# Estimates from a network trained on simulations

* SrMo10O15 (space group Cmce): ML-r2SCAN+U energy separation to the next conduction band of the same spin 0.00 eV